InO$_6$Sr$_2$Ta (space group I4/m) was studied in ML-r²SCAN, where its isotope-pure κ$_{ph}$ at T = 300 K, averaged over directions (BTE, r2SCAN) equals 3.4 W/mK. Within ML-r²SCAN, C$_{15}$H$_{14}$N$_4$O (space group P23) (temperature: 300) is found to have an isotope-pure κ$_{ph}$ at T = 300 K, averaged over directions (BTE, r2SCAN) of 1.05 W/mK. BrH$_2$La (space group R-3m) (T = 300 K) was studied in ML-r²SCAN+rVV10, where its lattice thermal conductivity κ$_{pure}$ of isotopically pure material equals 7.3 W/mK. Within ML-r²SCAN+rVV10, N$_6$Nd$_4$Se$_5$Te$_4$ (space group Immm) (T = 300 K) is found to have a lattice thermal conductivity κ$_{pure}$ of isotopically pure material of 2.32 W/mK. Within ML-r²SCAN, AlOPZn (space group R-3m) (T = 300 K) is found to have a lattice thermal conductivity κ$_{pure}$ of isotopically pure material of 6.4 W/mK. Al$_3$Cu$_4$GaS$_6$SiTe$_4$ (space group P1) (temperature: 300) was studied in ML-r²SCAN+rVV10, where its isotope-pure κ$_{ph}$ at T = 300 K, averaged over directions (BTE, r2SCAN) equals 5.2 W/mK. I$_6$InMoZn (space group P312) (T = 300 K) was studied in ML-r²SCAN+U, where its lattice thermal conductivity κ$_{pure}$ of isotopically pure material equals 0.41 W/mK. BeSeTeZn (space group R3m) (T = 300 K) was studied in ML-r²SCAN, where its lattice thermal conductivity κ$_{pure}$ of isotopically pure material equals 27.5 W/mK. Within ML-r²SCAN+rVV10, Cd$_2$Ga$_8$NP$_7$Se$_2$ (space group C2) is found to have an isotope-pure κ$_{ph}$ at T = 300 K, averaged over directions (BTE, r2SCAN) of 12.8 W/mK. In$_5$S$_3$Sb$_3$ (space group Cm) (temperature: 300) was studied in ML-r²SCAN, where its isotope-pure κ$_{ph}$ at T = 300 K, averaged over directions (BTE, r2SCAN) equals 3.23 W/mK. Within ML-r²SCAN+rVV10, Cd$_2$SSb$_6$ (space group F222) (temperature: 300) is found to have an isotope-pure κ$_{ph}$ at T = 300 K, averaged over directions (BTE, r2SCAN) of 1.44 W/mK. Within ML-r²SCAN+rVV10, Nb$_3$Se$_6$Y (space group P6$_3$22) is found to have an isotope-pure κ$_{ph}$ at T = 300 K, averaged over directions (BTE, r2SCAN) of 8.2 W/mK. ordered Mg$_{0.5}$Zn$_{0.5}$O (space group R3m) (T = 300 K) was studied in ML-r²SCAN+rVV10, where its lattice thermal conductivity κ$_{pure}$ of isotopically pure material equals 44 W/mK. Zn3AlO3N (space group P3m1) (temperature: 300) was studied in ML-r²SCAN, where its isotope-pure κ$_{ph}$ at T = 300 K, averaged over directions (BTE, r2SCAN) equals 43 W/mK. Within ML-r²SCAN, Cs$_2$F$_6$Tc (space group P-3m1) (T = 300 K) is found to have a lattice thermal conductivity κ$_{pure}$ of isotopically pure material of 0.94 W/mK. As$_2$CrMgO$_7$ (space group P2$_1$/c) (T = 300 K) was studied in ML-r²SCAN+U, where its lattice thermal conductivity κ$_{pure}$ of isotopically pure material equals 4.0 W/mK.